Approximate values from a learned model (not first-principles results).

crystal & symmetry & case & theory & remark & result \\
\hline
tetragonal CdCu$_2$CaBa$_2$O$_6$ & P4/mmm & temperature: 300 K & ML-r²SCAN & - & lattice thermal conductivity κ$_l$ in the absence of isotopic disorder 4 W/m-K \\
orthorhombic VCuO$_4$ & Imma & temperature: 300 K & ML-r²SCAN+rVV10 & - & lattice thermal conductivity κ$_l$ in the absence of isotopic disorder 8 W/m-K \\
(001)-oriented orthorhombic CoTiN surface & Pnma & - & ML-r²SCAN & - & vacuum work function 3.8 eV \\
(110)-oriented cubic RuWVTa surface & F$\bar{4}$3m & - & ML-r²SCAN & - & γ$_{surf}$ 3.1 J m-2 \\
Zr2AsSe & P-3m1 & - & ML-r²SCAN & - & E$_{form}$ -1.3 eV per atom \\
(114)-oriented tetragonal Au$_4$Zr$_5$ surface & I4/mmm & - & ML-r²SCAN & - & γ$_{surf}$ 1.6 J m-2 \\
rhombohedral PdNi$_3$Ti$_4$ & R$\bar{3}$m & neutral $\mathrm{V_{Pd}}$, palladium chemical potential at its upper limit & ML-r²SCAN & - & defect formation enthalpy ΔH$_f$ 1.9 eV \\
amorphous zirconium bismuth titanium oxide (Zr$_{0.45}$Bi$_{0.39}$Ti$_{0.16}$O$_{1.805}$) & - & - & ML-r²SCAN & a learned potential made the glass & ε(0) 26 \\
rhombohedral NdKTe$_2$ & R$\bar{3}$m & - & ML-r²SCAN & - & ion-clamped dielectric constant (r²SCAN) 6.0 \\
I-42d MgGeAs2(001) on R-3 Ba2BiSbO6(10-14) & - & - & ML-r²SCAN+rVV10 with HSE06 band edges & - & valence band offset (MgGeAs$_2$ relative to Ba$_2$BiSbO$_6$) 1.1 eV \\
hexagonal Mo$_3$OsS$_8$ & P$\bar{6}$m2 & neutral $\mathrm{V_{Mo}}$, molybdenum chemical potential at its upper limit & ML-r²SCAN+rVV10 & - & defect formation enthalpy ΔH$_f$ 6.9 eV \\
amorphous Zr$_{27.1}$La$_{6.3}$Sc$_{3.7}$O$_{50.3}$N$_{12.6}$ & - & - & ML-r²SCAN+rVV10 & a learned potential made the glass & per-atom formation energy -3.3 eV per atom \\